Estimated by a model fitted to DFT

## P63/mmc Ru(10-10) on R-3m Ca2AsI(0001)
estimated r2SCAN+rVV10 results
remark: this method failed a lab check: work of separation
work of separation W_sep: 0.77 J/m^2

## V6Si5(011) on a GdGaO3(001) substrate
estimated r2SCAN+rVV10 results
remark: this method failed a lab check: work of separation
work of separation W_sep: 1.79 J/m^2

## I4/m Nb21S8(110) on P4/mmm CoPt(001)
estimated r2SCAN+rVV10 results
work of separation W_sep: 4.58 J/m^2

## Ca2SiO4(010) on a BiGaO3(001) substrate
estimated r2SCAN+rVV10 results
work of separation W_sep: 1.25 J/m^2

## MgF2(100) on an Ag2GeO3(011) substrate
estimated r2SCAN+rVV10 results
work of separation W_sep: 0.85 J/m^2

## FeSn(0001) on a MgF2(101) substrate
estimated r2SCAN+rVV10 results
remark: this method failed a lab check: work of separation
work of separation W_sep: 0.63 J/m^2

## orthorhombic BiVO4(010) on a BaHBr(001) substrate
estimated r2SCAN+rVV10 results
work of separation W_sep: 0.35 J/m^2

## CaBr2(010) on an InS(010) substrate
estimated r2SCAN+rVV10 results
work of separation W_sep: 0.5 J/m^2

## HoHg(110) on a W2C(010) substrate
estimated r2SCAN+rVV10 results
work of separation W_sep: 3.62 J/m^2

## tetragonal YSi2(001) on a CaAg(001) substrate
estimated r2SCAN+rVV10 results
work of separation W_sep: 1.93 J/m^2

## VTc(110) on a Co2B(110) substrate
estimated r2SCAN+rVV10 results
work of separation W_sep: 5.31 J/m^2

## Al-ended LiAlO2(101) (γ-LiAlO2 type)–Ca(001) interface
estimated r2SCAN+rVV10 results
remark: this method failed a lab check: a work of adhesion's change between two substrates
work of separation W_sep: 1.92 J/m^2